At the ML-r2SCAN level, TbRuAl [Pnma] shows a plasma frequency along the direction where it is highest of 4.03 eV. At the ML-r2SCAN level, Al1 As1 O5 Sr1 [P3_121, no. 152] shows a Pugh's ratio B/G of 2.03. At the ML-r2SCAN+rVV10 shifted to the HSE06 gap level, K2LiCdCl5 [Cmc21] shows a Δn(589 nm) of 0.0178. At the ML-r2SCAN+rVV10 shifted to the HSE06 gap level, Mo2OF8 [C2/m] shows a direct absorption onset at α = 10 μm⁻¹ of 1.41 eV. At the ML-r2SCAN+rVV10 level, a cubic NaCl(100)/cubic MgAl2O4(100) junction, fit 2 shows an interface dipole barrier of -1.97 eV. At the ML-r2SCAN+rVV10 level, Al(001) on TiAl-ended Ti3AlC(111) (antiperovskite structure) (remark: this method failed a lab check) shows an adhesion work (no more than twice the surface energy of the metal) of 2.40 J/m². According to ML-r2SCAN with HSE06 band edges, Sc on Hg's site in HgZnS2 [P-4m2] (in the growth that favours it most) (remark: further charges may be stable) has a formation energy in the +1 charge state with the Fermi level at the valence band maximum of -0.22 eV. According to ML-r2SCAN+rVV10, B2 Cs2 S13 Se18 Zn6 [R-3, no. 148] has an in-plane (ab) electron effective mass of 1.94 m_e. According to ML-r2SCAN+rVV10, S1 Zr2 [Cmcm, no. 63] has a Pugh's ratio B/G of 2.19. At the ML-r2SCAN+rVV10 level, Li2PbThTe4 [P2/m] shows a cohesion energy of 3.90 eV atom⁻¹. At the ML-r2SCAN level, La2Fe7Al3 [P2/m] shows an imaginary dielectric function ε2 (interband only) at 1.5 eV of 24.1. At the ML-HSE06 level, CaLaMnSiO6 [P1] shows a clamped-ion polarisability of 14.0 Å³ per formula unit.